Calculated results with some random noise added

approximate HSE06 predicts that the first-neighbour pair formed by N at a site normally held by O and substitutional Mg on the Hf site in monoclinic HfO2 (space group P21/c) has a neutral-state association energy of 2.57 eV.